All results below come from a machine-learned surrogate that estimates what the named method would give; none is a calculation or measurement. Some random noise has been added.

ML-estimated r2SCAN dopant segregation energy (positive if the dopant prefers the semiconductor interior to every interface site) for one Li atom in an interstitial position at the Nb (bcc)/Si(110) interface (remark: an idealized interface): -0.3 eV.
Using ML-estimated r2SCAN, we find that the bulk-to-interface segregation energy for a substitutional C atom in the interfacial region of Ir2Si (Co2Si type)/Ge(001) (remark: an idealized interface) is about -0.3 eV.
With ML-estimated r2SCAN, the dopant segregation energy for one Ti atom in an interstitial position at the interface of AuGa (relaxed from COD 9008926) on SiGe(001) (remark: an idealized interface) is -1.9 eV.
Based on ML-estimated r2SCAN, the bulk-to-interface transfer energy (dopant energy at the best interface site minus that in the semiconductor) for substitutional N at the junction of amorphous Lu0.8Nb0.2O1.7 and Ge(001) (remark: an idealized interface; a learned potential made the glass) is estimated at -0.4 eV.
Turning to Zn occupying one Si site at the YSi/SiGe(110) interface (remark: an idealized interface), the ML-estimated r2SCAN dopant segregation energy amounts to -0.9 eV.
For the solute segregation energy (energy with the dopant at its preferred interface site less that with it in the semiconductor) of Be occupying one Si site at the buried interface of Y3Si5-covered SiGe(001) (remark: an idealized interface), ML-estimated r2SCAN yields about -1.7 eV.
Question: For an extra Cl atom between lattice sites sitting between the PtGe2 film and the Si(110) surface (remark: an idealized interface), what is the dopant segregation energy (best interface site relative to the semiconductor interior, negative if the interface is preferred) in ML-estimated r2SCAN? Answer: -4.20 eV.
For a system consisting of the Cu_i defect at the Si(110) face beneath a layer of Ti2Cu3 (relaxed from COD 1525232) (remark: an idealized interface), the ML-estimated r2SCAN segregation energy (final minus initial energy as the dopant leaves the semiconductor interior for the best interface site) is -1.5 eV.
